About these data: all values are estimated by a machine-learned model of the named method and are neither calculated nor measured. Some random noise has been added.

Next is Ir(001) deposited over an amount of Cl equivalent to 0.94 ML on rhombohedral perovskite-type LaAlO3(11-20) (remark: this method failed a lab check: a work of adhesion's change between two substrates), where estimated r2SCAN+rVV10 puts the work of adhesion (energy per area to part the interface into relaxed surfaces, leaving the impurity where the energy is lower) at 1.12 J/m2.
The estimated HSE06 pair stabilization energy (energy saved by combining two neutral defects into a neutral complex) for one Se atom in place of a host Ge atom and a vacancy side by side in germanium is 2.37 eV.
The relaxed separation work obtained with estimated r2SCAN for W(110)/La2SiO5(-101) (X1 oxyorthosilicate structure) with O at a dose of 7.6e14 cm^-2 between film and substrate (remark: not checked against measurements) is 0.83 J/m².
Result for bismite-type Bi2O3(010) coated with Ir(001), with F at an areal density of 9.9 nm^-2 at the boundary (remark: this method failed a lab check: a work of adhesion's change between two substrates), estimated r2SCAN+rVV10 level, relaxed interfacial work of separation: 1.27 J/m².
For the dopant segregation energy (best interface site relative to the semiconductor interior, negative if the interface is preferred) for the Ga_Si substitutional defect at the Si(001) face beneath a layer of VN (remark: an idealized interface), the estimated r2SCAN value is -0.5 eV.
The estimated HSE06 functional places the binding energy (neutral pair relative to its separate neutral parts, positive if bound) for Si containing substitutional S on the Si site and W occupying one Si site as nearest neighbours at 2.19 eV.
Within estimated r2SCAN, the film-substrate work of separation (including relaxation, with the impurity remaining on the surface where it is more stable) for the TiN(001)/Mo2C(111) (ζ-Fe2N structure) stack with 6.1e14 H atoms per square centimetre between the layers (remark: not checked against measurements) comes to 1.03 J/m².
As for a complex of one Cu atom in an interstitial position and substitutional Ni on the Ge site at nearest-neighbour separation in germanium, the defect binding energy (pair and separate parts all uncharged, positive means bound) with estimated HSE06 comes out at about 1.2 eV.
Method: estimated HSE06; property: neutral-state binding energy; structure: a pair of adjacent defects in cubic BN comprising a single Ta interstitial and a single Cr interstitial; value: about 3.60 eV.
System: the first-neighbour pair formed by Pt at a site normally held by Si and the Sb-on-Si substitution in SiGe; functional: estimated HSE06; defect binding energy (pair and separate parts all uncharged, positive means bound): 1.5 eV.
As for the Re/Si(111) heterointerface hosting one Fe atom in an interstitial position (remark: an idealized interface), the segregation energy per atom (most stable interface position minus a position inside the semiconductor) with estimated r2SCAN comes out at about -2.83 eV.
With the estimated r2SCAN functional, the interface segregation energy for Ga on a host lattice site where HfGe2 meets Si(110) (remark: an idealized interface) works out to -0.7 eV.
For the defect-pair binding energy (all species neutral, positive for attraction) of a vacancy left by a missing Si atom with Cr at an interstitial site as its nearest neighbour in SiGe, ordered as zinc blende (the real alloy is random), estimated HSE06 yields 2.5 eV.
Q: What is the estimated r2SCAN segregation energy (final minus initial energy as the dopant leaves the semiconductor interior for the best interface site) for the C interstitial in the interfacial region of ZrMo2/Si(111) (remark: an idealized interface)? A: about -3.4 eV.
